# Learned estimates of DFT results

Compound & Space group & Functional & Remark & Result \\
\hline
FGa(331) & Fm-3m, No. 225 & ML-r2SCAN meta-GGA & - & surface energy per unit area 0.03 J/m^2 \\
GdLi8O6 & P21/c, No. 14 & ML-r2SCAN meta-GGA & - & shear modulus 53 GPa \\
CaCdSSe & P3m1, No. 156 & ML-r2SCAN meta-GGA & - & effective mass of electrons 0.239 m_0 \\
YC2/AlN (10-10) & - & ML-r2SCAN with HSE06 band edges & this method failed a lab check & φBn 2.49 eV \\